# Learned estimates of DFT results for materials that may not exist

ML-r2SCAN predicts that the LuGa₃O₆(010) surface in C222 has an IP of 7.18 eV.
ML-r2SCAN gives ZrO₂ with a crystalline PtTaC₂ overlayer (remark: a learned potential made the glass; this method failed a lab check) a metal gate effective work function of 4.25 eV.
ML-r2SCAN predicts that the interface between NiAl and Si (110), with Be segregation has an interfacial energy per unit area (γ_int) of 1.02 J/m^2.
ML-r2SCAN and r2SCAN+rVV10 predicts that Ca3Se2Te in P-3m1 has a clamped-ion dielectric permittivity ε(∞) of 5.39.
ML-r2SCAN+rVV10 gives a dilute S dopant in Se in P6₃/mmc a heat of solution ΔH_sol from the pure element of 0.01 eV.
ML-r2SCAN predicts that MnCuS₂ in Pnma has a plasma energy of 1.70 eV.
ML-r2SCAN gives La₄CuZnRh₂O₁₂ in P1̄ an E_f of -2.40 eV per atom.
ML-r2SCAN gives largely disordered Rh on amorphous Al2O3 (remark: a learned potential made the glass; this method failed a lab check) a metal gate effective work function of 5.01 eV.
ML-r2SCAN and r2SCAN+rVV10 predicts that ZnIn2Te2Se2 in C2 has a clamped-ion dielectric permittivity ε(∞) of 7.97.
ML-r2SCAN predicts that Cs₂SnTe₃ in P2₁/c has a high-frequency dielectric constant ε_∞ (r2SCAN) of 5.09.
ML-r2SCAN gives platinum containing dissolved osmium at 600 kelvin a grain-boundary segregation free energy ΔG_seg of 0.01 eV.
ML-r2SCAN predicts that the (0001) surface of NbTe2 in P63/mmc has a work function of 5.16 eV.